At the ML-r2SCAN+rVV10 level, Hf2TeS3 [I-42d, tetragonal] (300 K) shows a thermal diffusivity of the lattice of 2.82 mm²/s.
According to ML-r2SCAN, LiCa(CO3)(OH) [Pmn21, orthorhombic] (300 K) has a thermal diffusivity of the lattice of 1.19 mm²/s.